1. AgIr(PSe4)2 (C2/m), at 300 K: ML-r2SCAN median speed (heat carriers) 1.50 km/s
2. orthorhombic GaO(OH) (Pmn2_1), calculated at 300 K: ML-r2SCAN median speed (heat carriers) 3.89 km/s
3. La5Ga4N9 (Pbcm), at 300 K: ML-r2SCAN median speed (heat carriers) 2.73 km/s
4. rhombohedral CsErSe2 (R-3m), calculated at 300 K: ML-r2SCAN median speed (heat carriers) 1.61 km/s
5. monoclinic AgGe(PO4)2 (C2/m), calculated at 300 K: ML-r2SCAN median speed (heat carriers) 2.97 km/s
6. Ba2ZnCl6 (P-3m1), at 300 K: ML-r2SCAN median speed (heat carriers) 1.88 km/s
7. trigonal W18CS35 (P3m1), calculated at 300 K: ML-r2SCAN+rVV10 median speed (heat carriers) 2.75 km/s
8. hexagonal La3FeCoS7 (P6_3), calculated at 300 K: ML-r2SCAN median speed (heat carriers) 2.27 km/s
9. monoclinic KLaCl4 (P2/c), calculated at 300 K: ML-r2SCAN+rVV10 median speed (heat carriers) 1.71 km/s
10. cubic Ca2ErRuO6 (Fm-3m), calculated at 300 K: ML-r2SCAN median speed (heat carriers) 3.14 km/s
11. MgSi3Ag2Te3O17 (P-1), at 300 K: ML-r2SCAN median speed (heat carriers) 2.40 km/s
12. monoclinic Tl3PS3 (C2/m), calculated at 300 K: ML-r2SCAN+rVV10 median speed (heat carriers) 1.059 km/s